Task: estimate the ML model of a learned potential result for glassy selenium-sulfur (80 at.% Se and 20 at.% S).
Answer: density (d) 3.67 g cm⁻³

Q: What does an ML model of a learned potential give for amorphous As4Ge7Te89?
A: The density (d) is 5.67 g cm⁻³.

Q: What does an ML model of a learned potential give for glassy Si0.68Al0.19Ta0.13Ox?
A: The density (d) is 2.90 g cm⁻³.

Task: estimate the ML model of a learned potential result for amorphous Ga30Si13Te43Se14.
Answer: density (d) 4.59 g cm⁻³

Q: What does an ML model of a learned potential give for glassy SiTiOx (Si:Ti = 69:31)?
A: The density (d) is 2.55 g cm⁻³.

Task: estimate the ML model of a learned potential result for amorphous Al47La33Ta10Si10 oxide.
Answer: density (d) 4.81 g cm⁻³

Q: What does an ML model of a learned potential give for amorphous Si70Mg25Ti5 oxide?
A: The density (d) is 2.38 g cm⁻³.

Q: What does an ML model of a learned potential give for glassy Ge–Te–S (27 at.% Ge, 7 at.% Te and 66 at.% S)?
A: The density (d) is 2.64 g cm⁻³.